Surrogate-model predictions

SiC (space group F-43m), Mo migration by the interstitial mechanism, 3C, charge +4 by surrogate HSE06 → migration barrier 2.92 eV
gallium monoarsenide, diffusion of gallium-site rhenium via gallium vacancies, q = +1 by ML-predicted HSE06 → migration barrier 2.43 eV
Cu2O (space group Pn-3m), Zr migration by the interstitial mechanism, cuprite, charge +4 by ML-predicted HSE06 → migration barrier 1.07 eV
corundum aluminum(III) oxide (space group R3̄c, rhombohedral), diffusion of interstitial ruthenium, q = 0 by ML-r2SCAN → migration barrier 2.28 eV
zinc-blende boron monoarsenide (space group F4̄3m, cubic), diffusion of interstitial ruthenium, q = +2 by ML-estimated r2SCAN → migration barrier 2.47 eV
GaN (space group P63mc), Ag migration by the interstitial mechanism, wurtzite, charge +2 by ML-estimated r2SCAN → migration barrier 0.84 eV
titanium(III) nitride, diffusion of nitrogen-site palladium via nitrogen vacancies by ML-estimated r2SCAN → migration barrier 4.13 eV
zinc-blende ZnS (space group F4̄3m, cubic), diffusion of interstitial nitrogen, q = 0 by estimated r2SCAN → migration barrier 1.47 eV
bixbyite yttrium sesquioxide (space group Ia3̄, cubic), diffusion of interstitial vanadium, q = +3 by ML-HSE06 → migration barrier 1.99 eV
fluorite-type calcium difluoride (space group Fm3̄m, cubic), diffusion of interstitial oxygen, q = +2 by estimated HSE06 → migration barrier 1.2 eV
aluminium nitride, diffusion of interstitial vanadium, q = 0 by estimated r2SCAN → migration barrier 1.95 eV
zinc monoselenide, diffusion of interstitial ruthenium, q = +1 by ML-r2SCAN → migration barrier 0.55 eV
β-gallium sesquioxide (space group C2/m, monoclinic), diffusion of interstitial vanadium, q = +2 by ML-predicted r2SCAN → migration barrier 1.09 eV
zinc-blende boron nitride (space group F4̄3m, cubic), diffusion of boron-site strontium via boron vacancies, q = -4 by ML-HSE06 → migration barrier 3.71 eV
monoclinic hafnium(IV) oxide (space group P2₁/c, monoclinic), diffusion of interstitial manganese, q = 0 by surrogate r2SCAN → migration barrier 2.65 eV
diamond-cubic carbon (space group Fd3̄m, cubic), diffusion of interstitial arsenic, q = +3 by ML-predicted r2SCAN → migration barrier 4.04 eV
rutile germanium(IV) oxide (space group P4₂/mnm, tetragonal), diffusion of interstitial manganese, q = +1 by estimated HSE06 → migration barrier 0.53 eV
aluminium arsenide, diffusion of interstitial cobalt, q = +3 by ML-estimated HSE06 → migration barrier 1.3 eV
rutile titanium(IV) oxide (space group P4₂/mnm, tetragonal), diffusion of titanium-site zinc via titanium vacancies, q = -6 by estimated r2SCAN → migration barrier 1.53 eV
ordered zinc-blende In₀.₅Ga₀.₅As (space group P4̄m2, tetragonal), diffusion of interstitial boron, q = -1 by ML-estimated r2SCAN → migration barrier 1.01 eV
gallium(III) antimonide, diffusion of interstitial molybdenum, q = +2 by ML-estimated r2SCAN → migration barrier 1.08 eV
C54 titanium disilicide (space group Fddd, orthorhombic), diffusion of titanium-site potassium via titanium vacancies by ML-estimated r2SCAN → migration barrier 3.48 eV
rhombohedral lithium metatantalate (space group R3c, rhombohedral), diffusion of interstitial tin, q = +4 by estimated HSE06 → migration barrier 2.87 eV
wurtzite beryllium monoxide (space group P6₃mc, hexagonal), diffusion of oxygen-site tellurium via oxygen vacancies, q = 0 by ML-predicted r2SCAN → migration barrier 5.13 eV
YOF (space group R-3m), Cr migration by the interstitial mechanism, rhombohedral, charge 0 by estimated r2SCAN → migration barrier 1.61 eV
SnO2 (space group P42/mnm), C migration by the interstitial mechanism, rutile, charge 0 by ML-predicted r2SCAN → migration barrier 1.77 eV
TaN (space group P-6m2), Pt migration by the vacancy mechanism, WC-type, on N's site, paired with a vacancy of N by surrogate r2SCAN → migration barrier 5.02 eV
monoclinic zirconium(IV) oxide (space group P2₁/c, monoclinic), diffusion of interstitial zinc, q = +2 by estimated HSE06 → migration barrier 2.13 eV
bulk 2H-tungsten(IV) selenide (space group P6₃/mmc, hexagonal), diffusion of interstitial chromium, q = 0 by surrogate r2SCAN → migration barrier 1.14 eV
germanium, diffusion of germanium-site nickel via germanium vacancies, q = 0 by estimated r2SCAN → migration barrier 0.99 eV
rock-salt tantalum(IV) carbide (space group Fm3̄m, cubic), diffusion of carbon-site bromine via carbon vacancies by estimated r2SCAN → migration barrier 3.68 eV
tetragonal tin(II) oxide (space group P4/nmm, tetragonal), diffusion of interstitial titanium, q = +4 by surrogate r2SCAN → migration barrier 1.07 eV